Machine-learning estimates for real and hypothetical materials (not calculations):

1. Ti2Ta2Ni11Te [I-4m2], (116) surface: an ML model of the study of adsorption in HSE06 (starting from r²SCAN's structures) adsorption energy E_ads of H at the HSE06 level -0.93 eV